formula  symmetry  case  method  remark  result
tetragonal AgMgGaTe3  No. 122  -  ML-r²SCAN  -  ΔHf -0.56 eV per atom
Ge-Se-Ti glass (37 at.% Se and 6 at.% Ti, balance Ge)  -  -  ML-r2SCAN with HSE06's shift  a learned potential made the glass; this method failed a lab check  predicted optical band gap (Tauc) 0.71 eV
WNi4 on Si(001), with segregated Ge  -  -  ML-r2SCAN with HSE06 band edges  this method failed a lab check  Ec − EF at the interface 0.56 eV
triclinic BaAl2Cu2TeCl10  No. 2  -  ML-HSE  -  predicted band gap Eg 1.79 eV
trigonal Na2Pt2In  No. 164  (01-12) surface  ML-r2SCAN+rVV10  -  γ_surf 0.72 J/m2
monoclinic Fr3KPd2AgSb3  No. 11  (001) surface  ML-r2SCAN+rVV10  -  γ_surf 0.25 J/m2
amorphous As15Te69Se16  -  -  ML-HSE  a learned potential made the glass  predicted band gap excluding tail states 1.28 eV
Ta3Si on an a-SiO2 substrate  -  -  ML-r²SCAN  a learned potential made the glass  unrelaxed W_sep 1.50 J/m2